Q: What does ML-r2SCAN with HSE06 band edges give for a silver vacancy in silver tin tungsten selenide (Ag6SnWSe8) (F-43m, cubic) (remark: further charges may be stable)?
A: The transition level below conduction band (0/-1) is 0.96 eV.